ML-r2SCAN with HSE06 band edges gives an oxygen vacancy in BaPr2Lu2O7 [P21, No. 4] (in the growth that favours it most) (remark: further charges may be stable) a defect formation energy at mid-gap of -0.9 eV.
an ML model of the study of a defect (r2SCAN, against HSE06's band edges) predicts that the hydrogen interstitial in Lu3AlO6 [R-3, No. 148] (remark: further charges may be stable) has an E_form (mid-gap Fermi level, growth conditions favoring the defect) of 1.4 eV.
ML-r2SCAN with HSE06 band edges predicts that nitrogen on the oxygen site in AlTaO4 [Pbcn, No. 60] (in the growth that favours it most) (remark: further charges may be stable) has a defect formation energy at mid-gap of 2.1 eV.
ML-r2SCAN with HSE06 band edges predicts that copper on the magnesium site in Mg3BeO4 [Pmmm, No. 47] (in the growth that favours it most) (remark: further charges may be stable) has a defect formation energy at mid-gap of 0.6 eV.
ML-r2SCAN+rVV10 with HSE06 band edges gives Te vacancy in CsHgAlTe3 [P21/c] (in the growth that favours it most) (remark: further charges may be stable) a defect formation energy at mid-gap of 1.0 eV.
an ML model of the study of a defect (r2SCAN, against HSE06's band edges) gives the boron interstitial in RuSi [P213, No. 198] (remark: further charges may be stable) an E_form (mid-gap Fermi level, growth conditions favoring the defect) of 3.6 eV.
ML-r2SCAN with HSE06 band edges gives a magnesium vacancy in ordered Cd0.5Mg0.5S [P-4m2, No. 115] (in the growth that favours it most) (remark: further charges may be stable) a defect formation energy at mid-gap of 2.3 eV.
ML-r2SCAN with HSE06 band edges gives calcium on the silver site in ScErAg2Se4 [Cmm2, No. 35] (in the growth that favours it most) (remark: further charges may be stable) a defect formation energy at mid-gap of 1.5 eV.
ML-r2SCAN with HSE06 band edges predicts that Cr on Pt's site in PtS [P42/mmc] (in the growth that favours it most) (remark: further charges may be stable) has a defect formation energy at mid-gap of 0.9 eV.
ML-r2SCAN+rVV10 with HSE06 band edges predicts that interstitial S in Ge2SiS4 [P21/c] (in the growth that favours it most) (remark: further charges may be stable) has a defect formation energy at mid-gap of 1.1 eV.
ML-r2SCAN with HSE06 band edges predicts that Ni on Si's site in KSrYSi2O7 [P-1] (in the growth that favours it most) (remark: further charges may be stable) has a defect formation energy at mid-gap of 0.9 eV.
an ML model of the study of a defect (r2SCAN+rVV10, against HSE06's band edges) gives the fluorine interstitial in AgIn3Sb2Te2 [P-4m2, No. 115] (remark: further charges may be stable) an E_form (mid-gap Fermi level, growth conditions favoring the defect) of 0.9 eV.
ML-r2SCAN+rVV10 with HSE06 band edges gives Dy on Sc's site in Rb2Sc2US6 [C2/m] (in the growth that favours it most) (remark: further charges may be stable) a defect formation energy at mid-gap of 0.1 eV.
an ML model of the study of a defect (r2SCAN+rVV10, against HSE06's band edges, with one trapped carrier's self-interaction removed) gives copper on the mercury site in ordered Mg0.5Hg0.5Te [P-4m2, No. 115] (remark: further charges may be stable) an E_form (mid-gap Fermi level, growth conditions favoring the defect) of 0.4 eV.
ML-r2SCAN+rVV10 with HSE06 band edges predicts that sulfur on the bromine site in FrMgTlRe3Se4Br5 [P-1, No. 2] (in the growth that favours it most) (remark: further charges may be stable) has a defect formation energy at mid-gap of 0.5 eV.
ML-r2SCAN with HSE06 band edges predicts that gallium on the cobalt site in Li4CoFeS4 [P1, No. 1] (in the growth that favours it most) (remark: further charges may be stable) has a defect formation energy at mid-gap of 0.6 eV.
ML-r2SCAN with HSE06 band edges predicts that a silver vacancy in BaAgP [P-62m, No. 189] (in the growth that favours it most) (remark: further charges may be stable) has a defect formation energy at mid-gap of 0.3 eV.
ML-r2SCAN+rVV10 with HSE06 band edges gives tin on the arsenic site in NaSi4As5 [P21/m, No. 11] (in the growth that favours it most) (remark: further charges may be stable) a defect formation energy at mid-gap of 1.0 eV.
an ML model of the study of a defect (r2SCAN, against HSE06's band edges) gives the zinc interstitial in MgGeO3 [Cmcm, No. 63] (remark: further charges may be stable) an E_form (mid-gap Fermi level, growth conditions favoring the defect) of 3.9 eV.
an ML model of the study of a defect (r2SCAN, against HSE06's band edges) gives cobalt on the boron site in cubic BN (remark: further charges may be stable) an E_form (mid-gap Fermi level, growth conditions favoring the defect) of 5.7 eV.
an ML model of the study of a defect (r2SCAN, against HSE06's band edges) gives the hydrogen interstitial in Zn2CO4 [I-42d, No. 122] (remark: further charges may be stable) an E_form (mid-gap Fermi level, growth conditions favoring the defect) of 0.9 eV.
ML-r2SCAN+rVV10 with HSE06 band edges predicts that P vacancy in Sn2P2Se6 [P21/c] (in the growth that favours it most) (remark: further charges may be stable) has a defect formation energy at mid-gap of 1.3 eV.
ML-r2SCAN with HSE06 band edges predicts that the phosphorus interstitial in Ag2ZnIn2Se5 [Cm, No. 8] (in the growth that favours it most) (remark: further charges may be stable) has a defect formation energy at mid-gap of 2.0 eV.
an ML model of the study of a defect (r2SCAN, against HSE06's band edges) predicts that lithium on the calcium site in Ca6HfO8 [Fm-3m, No. 225] (remark: further charges may be stable) has an E_form (mid-gap Fermi level, growth conditions favoring the defect) of -0.1 eV.
ML-r2SCAN+rVV10 with HSE06 band edges gives nickel on the tungsten site in WSeO [P-6m2, No. 187] (in the growth that favours it most) (remark: further charges may be stable) a defect formation energy at mid-gap of 2.9 eV.
an ML model of the study of a defect (r2SCAN, against HSE06's band edges) gives gold on the magnesium site in ordered Mg0.5Zn0.5O [P3m1, No. 156] (remark: further charges may be stable) an E_form (mid-gap Fermi level, growth conditions favoring the defect) of 2.5 eV.
ML-r2SCAN+rVV10 with HSE06 band edges gives S on In's site in InGa2Se3S [Cc] (in the growth that favours it most) (remark: further charges may be stable) a defect formation energy at mid-gap of 2.1 eV.
ML-r2SCAN with HSE06 band edges predicts that an aluminum vacancy in Al3O3N [R-3m, No. 166] (in the growth that favours it most) (remark: further charges may be stable) has a defect formation energy at mid-gap of 3.4 eV.
an ML model of the study of a defect (r2SCAN, against HSE06's band edges, with one trapped carrier's self-interaction removed) gives the fluorine interstitial in BaSn3O4 [P-62c, No. 190] (remark: further charges may be stable) an E_form (mid-gap Fermi level, growth conditions favoring the defect) of 1.3 eV.
ML-r2SCAN with HSE06 band edges gives F on O's site in PbZrO3 [Pbam] (in the growth that favours it most) (remark: further charges may be stable) a defect formation energy at mid-gap of -0.1 eV.
ML-r2SCAN+rVV10 with HSE06 band edges predicts that antisite molybdenum on the ruthenium sublattice in RuMoS4 [P-3m1, No. 164] (in the growth that favours it most) (remark: further charges may be stable) has a defect formation energy at mid-gap of 0.4 eV.
ML-r2SCAN with HSE06 band edges gives a cadmium vacancy in ordered Cd3InAgTe2.5S2.5 [Imm2, No. 44] (in the growth that favours it most) (remark: further charges may be stable) a defect formation energy at mid-gap of 1.1 eV.